Neural-network predictions for real and hypothetical materials:

Pd2Ag8Au [#12] by ML-DFT-r2SCAN -> plasma frequency 6.9 eV
Hf35Zn7SiRh3Pb21 [#193] by ML-DFT-r2SCAN -> plasma frequency 1.9 eV
LaY15Al7GaPd4 [#14] by ML-DFT-r2SCAN -> plasma frequency 1.5 eV
Zr3InN2 [#194] by ML-DFT-r2SCAN -> plasma energy in r2SCAN 2.9 eV
ZrSnTe4 [P2/m] by ML-r²SCAN+rVV10 -> plasma frequency 2.4 eV
YAlRhNi [#119] by ML-DFT-r2SCAN -> plasma frequency 4.8 eV
Sc6TaTi2Nb3Ni6 [#42] by ML-DFT-r2SCAN -> plasma frequency 2.4 eV
PdZn14Al [#38] by ML-DFT-r2SCAN -> plasma frequency 6.7 eV
Mg5Ge4Al [P4/mmm] by ML-DFT-r2SCAN -> plasma frequency 8.7 eV
BaZrTe3 [#194] by ML-r²SCAN+rVV10 -> plasma frequency 1.1 eV
Co3Cu [#187] by ML-DFT-r2SCAN -> plasma frequency 6.9 eV
Sc2Ni3Ga [Cmmm] by ML-DFT-r2SCAN -> plasma frequency 4.6 eV